Note: every value here is a machine-learned estimate of the named method's result; none was calculated or measured. Some random noise has been added.

The segregation energy for the Ru/Si(111) interface with substitutional Sb on the Si site (remark: an idealized interface), according to surrogate r2SCAN, is about -0.8 eV.
The segregation energy (energy change on moving the dopant from inside the semiconductor to its most stable interface site) for a substitutional Al atom at the interface between Ni (fcc) and Si(001) (remark: an idealized interface), according to surrogate r2SCAN, is -1.4 eV.
Property: dopant segregation energy (positive if the dopant prefers the semiconductor interior to every interface site); system: the B interstitial in the interfacial region of In (body-centred tetragonal)/Si(110) (remark: an idealized interface); surrogate r2SCAN value: -2.3 eV.
For the segregation energy per atom (most stable interface position minus a position inside the semiconductor) for Si on the Ge sublattice at the interface of V5Si3 (relaxed from COD 1539602) on Ge(001) (remark: an idealized interface), the surrogate r2SCAN value is -0.1 eV.
Using surrogate r2SCAN, we find that the segregation energy (dopant energy at the best interface site minus that inside the semiconductor) for a single Mn interstitial at the interface of CoSi2 (fluorite type) on Si(111) (remark: an idealized interface) is about -3.0 eV.
Density functional theory with surrogate r2SCAN puts the segregation energy for the Se-on-Si substitution placed at the NiGe-on-Si(001) interface (remark: an idealized interface) at -1.8 eV.
The surrogate r2SCAN prediction for the interface segregation energy (referenced to the dopant inside the semiconductor, negative if the best interface site attracts it) of Ga on a host lattice site at an interface site in the Ni3Ge/Ge(110) stack (remark: an idealized interface) is about -0.5 eV.
In the surrogate r2SCAN description of S at an interstitial site in the interfacial region of Li/Ge(111) (remark: an idealized interface), the solute segregation energy (energy with the dopant at its preferred interface site less that with it in the semiconductor) is -5.8 eV.
Surrogate r2SCAN | the WGe2/Si(001) interface with an interstitial Cl atom (remark: an idealized interface) | segregation energy (dopant energy at the best interface site minus that inside the semiconductor) | -3.6 eV
